According to ML-r2SCAN+rVV10, the MnBr2 bilayer (remark: this method failed a lab check) has a W_sep of 0.195 J/m2. At the ML-r2SCAN+rVV10 level, the CrP2Se7 bilayer (remark: this method failed a lab check) shows a W_sep of 0.255 J/m2. At the ML-r2SCAN+rVV10 level, the AgSiP2S6 bilayer (remark: this method failed a lab check) shows a W_sep of 0.248 J/m2. At the ML-r2SCAN+rVV10 level, bilayer LaSe2S (remark: this method failed a lab check) shows a W_sep of 0.364 J/m2. At the ML-r2SCAN+rVV10 level, the GaGeTe3 bilayer (remark: this method failed a lab check) shows a W_sep of 0.274 J/m2. According to ML-r2SCAN+rVV10, the Ta2S bilayer (remark: this method failed a lab check) has a W_sep of 0.622 J/m2. According to ML-r2SCAN+rVV10, bilayer CdCl2 (remark: this method failed a lab check) has a W_sep of 0.181 J/m2. At the ML-r2SCAN+rVV10 level, bilayer VFeTe4 (remark: this method failed a lab check) shows a W_sep of 0.370 J/m2. According to ML-r2SCAN+rVV10, the WS2 bilayer (remark: this method failed a lab check) has a W_sep of 0.344 J/m2. At the ML-r2SCAN+rVV10 level, the Nb2Se6I bilayer (remark: this method failed a lab check) shows a W_sep of 0.294 J/m2. At the ML-r2SCAN+rVV10 level, the TaNiTe2 bilayer (remark: this method failed a lab check) shows a W_sep of 0.372 J/m2. According to ML-r2SCAN+rVV10, the BaZnF4 bilayer (remark: this method failed a lab check) has a W_sep of 0.393 J/m2. According to ML-r2SCAN+rVV10, the Zr5P2Te4 bilayer (remark: this method failed a lab check) has a W_sep of 0.381 J/m2. At the ML-r2SCAN+rVV10 level, the Mg3Ge2O5(OH)4 bilayer (remark: this method failed a lab check) shows a W_sep of 0.348 J/m2. According to ML-r2SCAN+rVV10, the CrS3 bilayer (remark: this method failed a lab check) has a W_sep of 0.326 J/m2. According to ML-r2SCAN+rVV10, the CrS2 bilayer (remark: this method failed a lab check) has a W_sep of 0.387 J/m2.